Rough figures, taken from calculations and perturbed at random

- o-hafnia (Pca2_1), pair made of a substitutional Y impurity at the Hf site and a substitutional La impurity at the Hf site: approximate HSE06 pairing energy for La_Hf^{×} + Y_Hf^{×} → (La_Hf-Y_Hf)^{×} (energy cost of separating the pair) 0.71 eV
- rhombohedral LAO, pair made of an Al vacancy and a substitutional Mg impurity at the Al site: approximate HSE06 (remark: the host may rearrange around Mg_Al–v_Al(+2); the host may rearrange around v_Al(+2); a lower state of v_Al(+2) may be missing) pairing energy for Mg_Al^{×} + V_Al^{••} → (Mg_Al-V_Al)^{••} (energy cost of separating the pair) 1.08 eV
- monoclinic gallium(III) oxide, pair made of a H interstitial defect and a substitutional C impurity at the O site: approximate HSE06 pairing energy for E_F = E_v + E_g/2 (energy cost of separating the pair) 0.01 eV
- 4H-SiC (P63mc), Ge on Si's site next to P on C's site: approximate HSE06 pairing energy for p-type limit, E_F = E_v (energy cost of separating the pair) -0.02 eV